Calculated results with some random noise added

| Crystal | System | Theory | Remark | Result |
|---|---|---|---|---|
| diamond-cubic Ge | Sb on Ge's site next to interstitial F | approximate HSE06 | - | binding energy, neutral complex from neutral partners 0.83 eV |
| wurtzite GaN | Be on Ga's site next to Sc on Ga's site | approximate HSE06 | - | binding energy (positive if they attract) (between neutral defects) -0.34 eV |
| hafnon, HfSiO4 | substitutional aluminum on the silicon sublattice paired with nitrogen in place of one oxygen atom | approximate HSE06 | - | pair binding energy at total charge -2 -0.94 eV |
| Hf0.5Zr0.5O2 in hafnia's polar orthorhombic form, with Hf and Zr in alternate (001) planes | substitutional Mg on the Hf site and a single Mg atom replacing Hf side by side | approximate HSE06 | Mg_Hf–Mg_Hf(-4) can rearrange into a lower defect; Mg_Hf–Mg_Hf(-4) may not be converged | pair binding energy (Mg_Hf(-2) + Mg_Hf(-2) → Mg_Hf–Mg_Hf(-4)) -0.6 eV |